Approximate values from a learned model for real and hypothetical materials (not simulated directly).

[ML-r2SCAN with HSE06 band edges] Sc2Si2O7 (scandium pyrosilicate) (C2/m), Cr replacing Sc (Cr_Sc), in the growth regime where the defect forms most readily (remark: further charges may be stable): formation energy with Fermi level in mid gap = 0.62 eV
[ML-r2SCAN with HSE06 band edges] GaNbO4 (P21/c), interstitial Ga (remark: further charges may be stable): transition level above valence band (+1/0) = 3.42 eV
[ML-r²SCAN] SrGa2SeO6 (C2/c): predicted band gap = 3.91 eV
[ML-r²SCAN] Y5Sn3 in contact with Si(110): interface energy = 0.25 J/m²
[ML-r²SCAN] Ca6La2V6Ni3Te20 (C2/m), Ni/V site exchange, charge: 0: energy to exchange two nearby atoms = 0.85 eV
[ML-r2SCAN+rVV10] RuAl2(001) [Fddd] on top of CuInS2(101) [I-42d] (remark: this method failed a lab check): work of separation = 1.54 J/m²
[ML-r²SCAN] Ir16Sn13 (I-43m): energy of formation = -0.09 eV/atom
[ML-r²SCAN] DyNbO4 (dysprosium orthoniobate) (I41/a) (remark: without LO-TO splitting): top optical phonon = 806 cm-1
[ML-r²SCAN] Mn4Ag3As8S (P2/m): plasma frequency = 3.45 eV
[ML-HSE06] RaNd3Y2ScHfO12 (P1) (remark: 4f levels left out): predicted band gap = 5.81 eV
[ML-r2SCAN with HSE06 band edges] NbAu2 in contact with 4H-SiC(000-1) (remark: this method failed a lab check): electron barrier = 1.54 eV
[ML-HSE06] MgGeAs2 (magnesium germanium diarsenide) (I-42d), (110) surface, from the bulk band edges: ionization energy = 5.32 eV
[ML-r2SCAN+rVV10] Si3Pt3N (Fd-3m): energy of formation = -0.52 eV/atom
[an ML model of a learned potential] 96SiO2·4TiO2 glass: density = 2.17 g/cm³
[ML-r2SCAN+U+rVV10 and HSE06] VCl2 (vanadous chloride) (I41/amd): static permittivity = 4.49
[ML-r2SCAN+rVV10] amorphous S50B29P17Al4 oxide (remark: a learned potential made the glass): formation energy = -2.09 eV/atom
[ML-HSE06] SrZrO3 (strontium zirconium trioxide) (R-3c), Zr self-interstitial (Zr_i) (remark: further charges may be stable): transition level above valence band (0/-1) = 4.86 eV
[ML-r2SCAN+rVV10] monolayer Bi2Se3 on Nb2CS2: unrelaxed work of separation = 0.27 J/m²
[ML-r²SCAN] ScZrPtCu (F-43m): energy of formation = -0.72 eV/atom
[ML-r2SCAN+rVV10] stack of two Ta3IrSe8 monolayers (remark: this method failed a lab check): work of separation = 0.342 J/m²
[ML-r2SCAN with HSE06's shift] 68SrO·20ZrO2·12MgO glass (remark: a learned potential made the glass; this method failed a lab check): predicted Tauc gap = 4.54 eV
[ML-r2SCAN and r2SCAN+rVV10] Sr4CaCl10 (Immm): static permittivity = 7.0
[ML-r²SCAN] CrZr4S8(0001) slab (P63/mmc): adsorption energy of H by r2SCAN = 0.05 eV
[ML-r²SCAN] SrYO(BO3) (Pccn): electronic permittivity = 3.18